# A fitted model's guesses for possibly hypothetical materials (not simulated directly)

ML-HSE06 with spin–orbit coupling gives the junction between InSb and InxAl1−xSb (x = 0.8125) on InP0.4375Sb0.5625(001) (remark: this method failed a lab check) a hole barrier from InSb into In0.8125Al0.1875Sb of 0.13 eV.

ML-HSE06 with spin–orbit coupling predicts that the junction between InxGa1−xAs (x = 0.625) and ZnSe on GaAs(001) (remark: this method failed a lab check) has a hole barrier from In0.625Ga0.375As into ZnSe of 1.12 eV.

ML-HSE06 with spin–orbit coupling gives the junction between InxAl1−xAs (x = 0.5) and In0.6875Ga0.3125As0.5P0.5 on InP(001) (remark: this method failed a lab check) a hole barrier from In0.5Al0.5As into In0.6875Ga0.3125As0.5P0.5 of -0.09 eV.

ML-HSE06 with spin–orbit coupling gives In0.0625Ga0.9375Sb/Zn0.4375Mg0.5625Se on GaAs(001) (remark: this method failed a lab check) a hole barrier from In0.0625Ga0.9375Sb into Zn0.4375Mg0.5625Se of 2.45 eV.